Surrogate-model predictions (not simulated directly):

Tc6MoCo (I4/mmm); ML-DFT-r2SCAN; spectral width of the hyperbolic regime: 0.000 eV
Na7Pa2SnGe14Pd23 (Imma); ML-DFT-r2SCAN; unscreened free-electron (Drude) plasma energy: 2.55 eV
Nd2GeCl2 (No. 164); ML-r2SCAN+rVV10 (remark: 4f moments left out); net magnetization: 0.000 μB/atom
Ta6BiTe2Se8 (No. 160); ML-DFT-r2SCAN; cohesive energy including spin-orbit coupling: 4.89 eV/atom
Ba2PdAs2 (C2/m); ML-r2SCAN+rVV10; spectral width of the hyperbolic regime: 0.337 eV
Zr2Ga (No. 140); ML-DFT-r2SCAN; longitudinal wave velocity: 5.27 km/s
SrPtGa3 (No. 107); ML-DFT-r2SCAN; ε″ (interband, 2 eV): 15.9
Sn4Ta2O9 (No. 9); ML-r2SCAN+U shifted to the HSE06 gap; Abbe no.: 11.5
Hf3Ga3S8 (No. 21); ML-DFT-r2SCAN; ρ: 5.35 g/cm3
Ni2MnSiO6 (No. 4); ML-r2SCAN+U; energy offset of the next same-spin conduction band: 0.06 eV
Co3BiH4F8 (Cc); ML-DFT-r2SCAN; cell volume per atom: 11.0 A^3/atom
Cs3Sr3ZnIn3HgS11 (No. 5), 300 K; ML-r2SCAN+rVV10; volumetric heat capacity at constant volume: 1.33 MJ/(m³ K)